Sr$_3$PdAs$_4$ in Immm / ML-r2SCAN+rVV10 / estimated energy gap: 0.00 eV
amorphous La0.7B0.3O1.29N0.14 on Ge7Sn / ML-r2SCAN with hybrid band edges (remark: a learned potential made the glass; this method failed a lab check) / CBM of La$_{0.7}$B$_{0.3}$O$_{1.29}$N$_{0.14}$ relative to Ge$_7$Sn: 3.19 eV
bilayer Mo2NiCl4 / ML-r2SCAN+rVV10 (remark: this method failed a lab check) / separation work: 0.228 J m-2
amorphous C57Si43 at 2.487 g/cm³ / ML-r2SCAN+rVV10 (remark: a learned potential made the glass) / formation energy per atom (E$_{form}$): 0.38 eV per atom
Rh4PdIn5 in P4/mmm / ML-r²SCAN / compression modulus: 163 GPa
β-Ga$_{0.5}$Al$_{1.5}$O$_3$/β-In$_{0.5}$Al$_{1.5}$O$_3$ heterojunction on a (010) β-In$_{0.25}$Ga$_{1.75}$O$_3$ substrate / an ML model of a dielectric-dependent hybrid+SOC (remark: this method failed a lab check) / CBM of β-Al$_{1.5}$In$_{0.5}$O$_3$ relative to β-Al$_{1.5}$Ga$_{0.5}$O$_3$: -0.56 eV
MgAgP3O9 in P212121, neutral O vacancy, O-rich / ML-r²SCAN / formation enthalpy: 3.89 eV
LaRhAg$_2$ in I4/mmm / ML-r²SCAN / bare plasma frequency ω$_{pl}$: 3.75 eV